Surrogate-model predictions for real and hypothetical materials (not first-principles results).

PtV2Se6 (C2/m), (010) surface
functional: ML-r2SCAN+rVV10
work function: 5.50 eV

RuSiTe (No. 14)
functional: ML-r2SCAN+rVV10
modulus of elasticity in shear: 96 GPa